Machine-learning estimates, not calculations

Pm-3n W(110) on Ama2 Sr2SnS4(010); estimated r2SCAN+rVV10 (remark: this method failed a lab check: work of separation); interfacial work of separation: 2.08 J m-2
cubic SnF3(100) grown on cubic MnO(100); estimated r2SCAN+rVV10; interfacial work of separation: 0.83 J m-2
cubic MgAg(100) grown on body-centered tetragonal In(110); estimated r2SCAN+rVV10; interfacial work of separation: 1.83 J m-2
hexagonal ZnO(10-10) grown on tetragonal Ca4Sb2O(001); estimated r2SCAN+rVV10; interfacial work of separation: 1.23 J m-2
Sr(111) on LaB6(111) (calcium hexaboride structure); estimated r2SCAN+rVV10 (remark: this method has passed no lab check, and failed one on pairs that react); interfacial work of separation: 1.38 J m-2
cubic CoGa(111) grown on antifluorite Ir2P(111); estimated r2SCAN+rVV10; interfacial work of separation: 5.11 J m-2
hexagonal Tc(10-10) grown on antifluorite Ir2P(110); estimated r2SCAN+rVV10; interfacial work of separation: 4.32 J m-2
tetragonal SrMoO4(001) grown on monoclinic AlGa3N4(010) [wurtzite (11-20)]; estimated r2SCAN+rVV10; interfacial work of separation: 1.66 J m-2
PbFCl-type CaHBr(001) grown on tetragonal CuInSe2(101); estimated r2SCAN+rVV10; interfacial work of separation: 0.16 J m-2
rhombohedral RbDyO2(0001) grown on orthorhombic Ag2SO4(001); estimated r2SCAN+rVV10; interfacial work of separation: 0.46 J m-2
trigonal Ti3O(0001) grown on trigonal AlPO4(0001); estimated r2SCAN+rVV10 (remark: this method failed a lab check: work of separation); interfacial work of separation: 2.7 J m-2
P-4m2 AlInAs2(001) [zincblende (100)] on F-43m CuI(100); estimated r2SCAN+rVV10; interfacial work of separation: 1.09 J m-2
Ga(010)/ZnTiO3(0001) (ilmenite type) interface; estimated r2SCAN+rVV10 (remark: this method failed a lab check: a work of adhesion's change between two substrates); interfacial work of separation: 0.96 J m-2
cubic C(100) grown on tetragonal CaMoO4(101); estimated r2SCAN+rVV10; interfacial work of separation: 0.63 J m-2
fcc Au(100) grown on cubic HoTl(111); estimated r2SCAN+rVV10; interfacial work of separation: 2.71 J m-2
orthorhombic Cu2SnTe3(010) grown on cubic Rb2SnCl6(100); estimated r2SCAN+rVV10 (remark: this method failed a lab check: work of separation); interfacial work of separation: 0.15 J m-2
α-Ga(111) grown on cubic Mo3Ga(110); estimated r2SCAN+rVV10; interfacial work of separation: 4.44 J m-2
Im-3m Fe(100) on I4/mmm Rb2CaH4(001); estimated r2SCAN+rVV10 (remark: this method failed a lab check: work of separation); interfacial work of separation: 0.29 J m-2
hexagonal Pt2Si3(0001) grown on L21 Co2FeAl(111); estimated r2SCAN+rVV10; interfacial work of separation: 4.93 J m-2
orthorhombic W2C(111) grown on monoclinic Te2O5(100); estimated r2SCAN+rVV10 (remark: this method failed a lab check: work of separation); interfacial work of separation: 3.63 J m-2
Ni(111)/GeO2(110) (rutile structure) interface; estimated r2SCAN+rVV10 (remark: this method failed a lab check: a work of adhesion's change between two substrates); interfacial work of separation: 1.49 J m-2
P21/m MoTe2(001) on P4/mmm TiAlN2(110) [rock salt (100)]; estimated r2SCAN+rVV10; interfacial work of separation: 0.82 J m-2
tetragonal MoO2(101) grown on tetragonal TiGa3(001); estimated r2SCAN+rVV10; interfacial work of separation: 2.71 J m-2
hexagonal Tb(10-10) grown on hexagonal SrAg5(10-10); estimated r2SCAN+rVV10; interfacial work of separation: 2.25 J m-2
tetragonal Sr2Nb5O9(001) grown on cubic GaAs(110); estimated r2SCAN+rVV10 (remark: this method failed a lab check: work of separation); interfacial work of separation: 0.91 J m-2
Ag(111)/ZrSi(210) (FeB type) interface; estimated r2SCAN+rVV10 (remark: this method has passed no lab check, and failed one on pairs that react); interfacial work of separation: 2.14 J m-2
MAX-phase Ti2GaN(10-10) grown on tetragonal HgCdTe2(112) [zincblende (110)]; estimated r2SCAN+rVV10 (remark: this method failed a lab check: work of separation); interfacial work of separation: 1.07 J m-2
orthorhombic KNbO3(100) grown on monoclinic NdS2(010); estimated r2SCAN+rVV10; interfacial work of separation: 0.95 J m-2
hexagonal LaZn5(0001) grown on trigonal CaMg2N2(0001); estimated r2SCAN+rVV10 (remark: this method failed a lab check: work of separation); interfacial work of separation: 1.33 J m-2
trigonal Sb2Te(0001) grown on C40 TaGe2(10-11); estimated r2SCAN+rVV10; interfacial work of separation: 0.93 J m-2
B2 VTc(100) grown on tetragonal LaCuOSe(100); estimated r2SCAN+rVV10 (remark: this method failed a lab check: work of separation); interfacial work of separation: 2.33 J m-2
hexagonal NiSb(10-11) grown on tetragonal Mo3B2(100); estimated r2SCAN+rVV10; interfacial work of separation: 4.05 J m-2